# Predictions of a model fitted to DFT for possibly hypothetical materials

With ML-r2SCAN, we obtain for Rh3MgSr2Ge4 (P-4m2) a predicted bandgap energy of 0.00 eV.

With ML-RPBE, we obtain for the (1 0 0) surface of InPdRhCa (F-43m) a RPBE ΔE_ads(*H) of -0.38 eV.

With ML-r2SCAN, we obtain for Pt4Te (P-42_1c) a bulk modulus of 186 GPa.

With ML-r2SCAN+rVV10, we obtain for ε-Ni3N (0001) grown on cubic SnTe (100) (remark: this method failed a lab check) an ideal work of separation (W_sep) of 2.18 J/m^2.

Calculations on the (20-21) surface of Y3FeSi2Os6W2 (P6/mmm) with ML-r2SCAN yield a γ_surf of 2.39 J/m^2.

With ML-r2SCAN+U, we obtain for SnAl16Ni7O32 (Cm) a modulus of rigidity (G) of 81 GPa.

With ML-r2SCAN, we obtain for AgCu2Mg2Sc5 (P4/mbm) a formation energy of -0.15 eV atom⁻¹.

Calculations on Mg3BaGe2 (C2/m) with ML-r2SCAN yield a bulk modulus of 43.9 GPa.

With ML-HSE06, we obtain for Ba3SnTa2O9 (P1) a predicted bandgap energy of 3.03 eV.

With ML-r2SCAN+rVV10, we obtain for melt-quenched amorphous In2O3-ZnO-Ga2O3-Al2O3 (29.1 mol% ZnO, 10.3 mol% Ga2O3 and 9.4 mol% Al2O3, balance In2O3) (remark: a learned potential made the glass) a dens. of 6.16 g/cc.

Calculations on the (1 1 2) surface of ScLaO3 (Pnma) with ML-r2SCAN yield an IP of 6.03 eV.

Calculations on melt-quenched amorphous Zr0.78Si0.19Hf0.03O2 with ML-r2SCAN (remark: a learned potential made the glass) yield a static k value of 18.9.

With ML-r2SCAN, we obtain for carbon in platinum at 400 K a ΔG_seg at grain boundaries of -0.40 eV.

With ML-r2SCAN+U, we obtain for Be31CuO32 (Fmm2) a bulk modulus of 207 GPa.

With ML-r2SCAN, we obtain for the (20-1) surface of Rb2PaF7 (C2/c) (from the bulk band edges) an IP of 8.77 eV.

Calculations on YRh on Si(001), with segregated Ba with ML-r2SCAN yield a γ_int of -0.27 J/m^2.

Calculations on the (0 0 1) surface of ZnEr3N (Pnma) with ML-PBEsol yield a γ_surf of 1.49 J/m^2.

Calculations on melt-quenched amorphous S59Ga23Ge18 with ML-r2SCAN+rVV10 (remark: a learned potential made the glass) yield a Young modulus of 34.4 GPa.

Calculations on Na2B2S7 (P42/n) with ML-r2SCAN yield a r2SCAN-BTE orientationally averaged lattice thermal conductivity at 300 K in the isotopically pure limit of 0.93 W m⁻¹ K⁻¹.

With ML-r2SCAN+rVV10, we obtain for Ta9IrS20 (P-1) a formation energy of -1.12 eV atom⁻¹.

Calculations on N2NiIrGa6 (R-3m) with ML-r2SCAN yield a plasma energy of 3.86 eV.

Calculations on SrGa12O19 (P63/mmc) with ML-r2SCAN+rVV10 yield a predicted bandgap energy of 3.02 eV.

With ML-r2SCAN, we obtain for GeSb8Te7Pd40 (P4/mnc) a formation energy of -0.32 eV atom⁻¹.

Calculations on TaScO2 (P6_3/mmc) with ML-r2SCAN yield a predicted bandgap energy of 0.00 eV.

With ML-HSE06+SOC, we obtain for In0.125Ga0.875N/In0.25Al0.75N on GaN(0001) (remark: this method failed a lab check) a CBO (second layer − the first layer) of 0.44 eV.

Calculations on the (10-14) surface of MgHfAl2O6 (R-3) (from the bulk band edges) with ML-HSE06 yield an IP of 8.58 eV.

With ML-r2SCAN+rVV10, we obtain for Rb4Sr9Tl2Br8F16 (C2/m) (remark: without LO-TO splitting) a highest phonon wavenumber at q = 0 (without LO–TO splitting) of 346 cm-1.

With ML-r2SCAN, we obtain for Ta3C (Pmmn) a predicted bandgap energy of 0.00 eV.

Calculations on Y vacancy in Y4GaSbS9 (Aea2) with ML-r2SCAN with HSE06 band edges (remark: further charges may be stable) yield an acceptor ionization energy (0/-1) of 0.87 eV.

With ML-r2SCAN+rVV10, we obtain for melt-quenched amorphous Al0.64W0.36O1.36N0.45 (remark: a learned potential made the glass) a dens. of 5.16 g/cc.

Calculations on NiMgK2Si2O7 (P312) with ML-r2SCAN+U+rVV10 yield a modulus of rigidity (G) of 67 GPa.

Calculations on 1L phosphorene contacted by Nb (110) with ML-r2SCAN+rVV10 with HSE06 band edges (remark: this method failed a lab check) yield an electron Schottky barrier of 0.60 eV.